| Crystal | Space group | System | Method | Remark | Result |
|---|---|---|---|---|---|
| Zr$_{5}$Te$_{4}$Ge$_{6}$ | Immm | - | ML-DFT (r2SCAN) | - | B$_{0}$ 77 GPa |
| NbCr2 on CdS(0001) | - | - | ML-r2SCAN with HSE06 band edges | this method failed a lab check | n-SBH -0.2 eV |
| strontium calcium zirconium oxide Sr$_{2}$CaZr$_{3}$O$_{9}$ | Pm | point defect V$_\text{Zr}$, in the growth that favours it most | ML-r2SCAN with HSE06 band edges | further charges may be stable | formation energy with the Fermi level at midgap 2.3 eV |
| strontium tin sulfide Sr$_{4}$SnS$_{5}$ | I4 | - | ML-r2SCAN+rVV10 | - | modulus of elasticity in shear 31 GPa |
| La-Zr-Bi-Pt compound La$_{3}$Zr$_{3}$BiPt$_{4}$ | I-43m | - | ML-DFT (r2SCAN) | - | estimated bandgap 0.0 eV |
| junction between Bi0.5Y0.5ScO3 and calcium stannate, pseudomorphic on BiAl0.25Sc0.75O3(001) | - | - | an ML model of a dielectric-dependent hybrid with spin–orbit coupling | this method failed a lab check | E$_{c}$(CaSnO$_{3}$) - E$_{c}$(Y$_{0.5}$Bi$_{0.5}$ScO$_{3}$) -1.0 eV |
| amorphous Si61N27C12 at 2.389 g/cm³ | - | - | ML-r2SCAN+rVV10 | a learned potential made the glass | elastic modulus 153 GPa |
| rhodium copper telluride Rh$_{2}$CuTe$_{4}$ | R-3m | - | ML-r2SCAN+rVV10 | - | modulus of elasticity in shear 23 GPa |
| amorphous Si87Fe13 oxynitride with 50% N | - | - | ML-r2SCAN with HSE06's shift | a learned potential made the glass; this method failed a lab check | estimated Tauc-plot optical bandgap 4.1 eV |
| Ce4As3S | I4/mmm | (001) surface | ML-DFT (r2SCAN) | - | surface formation energy 0.7 J m-2 |
| calcium germanide Ca$_{2}$Ge | Pnma | (102) slab | ML-DFT (r2SCAN) | - | surface formation energy 0.8 J m-2 |
| R-3 Y6WO12(11-20) on Cmce KO(110) | - | - | ML-r2SCAN+rVV10 with HSE06 band edges | - | E$_{v}$(Y$_{6}$WO$_{12}$) - E$_{v}$(KO) -1.0 eV |
| rhodium vanadium silicide Rh$_{2}$VSi | Fm-3m | - | ML-DFT (r2SCAN) | - | plasma frequency 2.9 eV |
| CsRb$_{2}$SeF | Aea2 | - | ML-DFT (r2SCAN) | - | electronic dielectric constant 3.1 |
| YB$_{3}$O$_{6}$ | Ibam | - | ML-DFT (r2SCAN) | without LO-TO splitting | highest-frequency Γ mode without LO–TO splitting 1419 1/cm |
| Cu₆TaNbSe₈ | No. 216 | Pr substituting for Cu | ML-hybrid DFT (HSE06) | further charges may be stable; 4f levels left out | donor level (+1/0) above E$_{v}$ 1.6 eV |
| strontium gallium telluride SrGa$_{2}$Te$_{4}$ | Cccm | (010) slab | ML-DFT (r2SCAN) | - | ionization potential 4.2 eV |
| Sc3Ni2Al | P4/mmm | - | ML-DFT (r2SCAN) | - | ΔE$_{f}$ -0.5 eV atom⁻¹ |
| yttrium selenide Y$_{2}$Se$_{3}$ | Fddd | point defect Co$_\text{Y}$ | ML-hybrid DFT (HSE06) | further charges may be stable | acceptor level (0/-1) above E$_{v}$ 0.4 eV |
| Zn$_{16}$IrGe$_{7}$N$_{24}$ | Pm | - | ML-r2SCANh | - | ΔE$_{f}$ -0.1 eV atom⁻¹ |
| amorphous CoFeB (atomic ratio Co:Fe:B = 48:40:12) | - | - | ML-DFT (r2SCAN) | a learned potential made the glass | formation energy per atom (E$_{form}$) 0.0 eV atom⁻¹ |
| Sn5In2O8 | P-3m1 | - | ML-r2SCAN+rVV10 | - | modulus of elasticity in shear 20 GPa |
| (211)-oriented LiSnPS surface | Pca2$_{1}$ | from the bulk band edges | ML-DFT (r2SCAN) | - | ionization potential 5.9 eV |
| film of V$_{5}$Si$_{3}$ on AlGaN$_{2}$(0001) | - | - | ML-r2SCAN with HSE06 band edges | this method failed a lab check | n-SBH 1.4 eV |